# Estimates from a network trained on simulations for possibly hypothetical materials (not calculations)

Calculations on Ti3As (Pm-3n, cubic) with ML-GGA-PBEsol yield a room-temperature resistivity of 90 micro-ohm cm.

With ML-r²SCAN, we obtain for Zr3CuO (Cmcm, orthorhombic) a room-temperature resistivity of 90 micro-ohm cm.

With ML-GGA-PBEsol, we obtain for Dy2IrAg (Fm-3m, cubic) a room-temperature resistivity of 14.6 micro-ohm cm.

Calculations on UZn7Pt8 (P4/nmm, tetragonal) with ML-r²SCAN yield a room-temperature resistivity of 18.4 micro-ohm cm.

With ML-r²SCAN, we obtain for BaSr2Zr5Al6Au10 (P4/mmm, tetragonal) a room-temperature resistivity of 47 micro-ohm cm.

Calculations on RhHf4C5 (I4/m, tetragonal) with ML-r²SCAN yield a room-temperature resistivity of 37.5 micro-ohm cm.

Calculations on NiMg5Al2 (P4/mmm, tetragonal) with ML-r²SCAN yield a room-temperature resistivity of 9.5 micro-ohm cm.

With ML-r²SCAN, we obtain for YScMg14 (P4/mmm, tetragonal) a room-temperature resistivity of 16.6 micro-ohm cm.

With ML-PBEsol + spin-orbit coupling, we obtain for Mg7Au (Fm-3m, cubic) a room-temperature resistivity of 7.1 micro-ohm cm.

With ML-PBEsol + spin-orbit coupling, we obtain for NbV3C2P2 (P3m1, trigonal) a room-temperature resistivity of 25.7 micro-ohm cm.

With ML-GGA-PBEsol, we obtain for Fe3Pa (P6_3/mmc, hexagonal) a room-temperature resistivity of 60 micro-ohm cm.

With ML-PBEsol + spin-orbit coupling, we obtain for GaIn2 (Fm-3m, cubic) a room-temperature resistivity of 9.7 micro-ohm cm.

Calculations on Mn2ZnAl (Fm-3m) with ML-PBEsol + spin-orbit coupling yield a room-temperature resistivity of 18.9 micro-ohm cm.

Calculations on V2GaSn (F-43m, cubic) with ML-r²SCAN yield a room-temperature resistivity of 75 micro-ohm cm.

With ML-GGA-PBEsol, we obtain for Sc8Ge2B3 (Pmmn) a room-temperature resistivity of 154 micro-ohm cm.

Calculations on MnCeGe2 (Pnma, orthorhombic) with ML-r²SCAN yield a room-temperature resistivity of 143 micro-ohm cm.

With ML-r²SCAN, we obtain for YPdIn2 (Cmcm, orthorhombic) a room-temperature resistivity of 25.2 micro-ohm cm.

With ML-GGA-PBEsol, we obtain for Cu5Si (P-62m, hexagonal) a room-temperature resistivity of 6.1 micro-ohm cm.

Calculations on Ba3Be2Pt7 (Cmcm) with ML-r²SCAN yield a room-temperature resistivity of 38.8 micro-ohm cm.

Calculations on Sc6Ge (P-31m, trigonal) with ML-PBEsol + spin-orbit coupling yield a room-temperature resistivity of 155 micro-ohm cm.

Calculations on Ta2PdTe4 (P-3m1, trigonal) with ML-r²SCAN yield a room-temperature resistivity of 130 micro-ohm cm.

Calculations on FeCoCu2Pt2 (P6_3/mmc, hexagonal) with ML-r²SCAN yield a room-temperature resistivity of 7.0 micro-ohm cm.

With ML-r²SCAN, we obtain for YP (Fm-3m, cubic) a room-temperature resistivity of 27.8 micro-ohm cm.

With ML-PBEsol + spin-orbit coupling, we obtain for SrMgCo (P6_3/mmc, hexagonal) a room-temperature resistivity of 52 micro-ohm cm.

With ML-r²SCAN, we obtain for Y3Hf3AgPd (Cmcm, orthorhombic) a room-temperature resistivity of 99 micro-ohm cm.

With ML-PBEsol + spin-orbit coupling, we obtain for SrRuB (P4/nmm, tetragonal) a room-temperature resistivity of 24.7 micro-ohm cm.

Calculations on V2GeSn (Pmn21) with ML-r²SCAN yield a room-temperature resistivity of 105 micro-ohm cm.

With ML-r²SCAN, we obtain for Rh4AgGa5 (P4/mmm, tetragonal) a room-temperature resistivity of 16.5 micro-ohm cm.

Calculations on NdMgSi2 (I41/amd) with ML-r²SCAN yield a room-temperature resistivity of 26.0 micro-ohm cm.

Calculations on SnGeTe3 (P-31m, trigonal) with ML-r²SCAN yield a room-temperature resistivity of 84 micro-ohm cm.

Calculations on SrMo3W15 (Fm-3m, cubic) with ML-r²SCAN yield a room-temperature resistivity of 18.6 micro-ohm cm.

Calculations on NbCo2Rh (P4/mmm, tetragonal) with ML-PBEsol + spin-orbit coupling yield a room-temperature resistivity of 14.6 micro-ohm cm.